formula & space group & theory & mean electron mass [electron masses] \\
\hline
SiInO₃ & P2₁/m & ML-r2SCAN+U & 0.76 \\
EuTlPS₄ & Pnma & ML-r2SCAN+rVV10 & 0.75 \\
Y2Te3 & Cc & ML-r2SCAN+rVV10 & 0.55 \\
RuNi₂Na₃O₆ & Fddd & ML-r2SCAN+U & 4.6 \\
SnAlInO₄ & Pc & ML-r2SCAN+rVV10 & 0.73 \\
C16H14Cu2I2S2 & P-1 & ML-r2SCAN+rVV10 & 3.8 \\
GaBeKCl₄ & P2₁/m & ML-r2SCAN+rVV10 & 1.11 \\
Sn₃V₂S₃F₁₆ & P2₁/m & ML-DFT (r2SCAN) & 17.2 \\
Cd(OH)Br (cadmium hydroxide bromide) & P6₃mc & ML-r2SCAN+rVV10 & 0.28 \\
RbSr3TaMo2O12 & Imma & ML-DFT (r2SCAN) & 1.29 \\
K3Cd2ZnF9 & P-3m1 & ML-DFT (r2SCAN) & 0.49 \\
CaRa₂SeO₆ & C2 & ML-DFT (r2SCAN) & 0.49 \\
MnNpBr6 & C2 & ML-r2SCAN+rVV10 & 13.2 \\
AlSO2Cl3 & P-1 & ML-r2SCAN+rVV10 & 12.5 \\
SnPCF₁₃ & Cmmm & ML-r2SCAN+rVV10 & 1.13 \\
CoFe₂Sr₄F₁₇ & P2₁ & ML-r2SCAN+U & 43 \\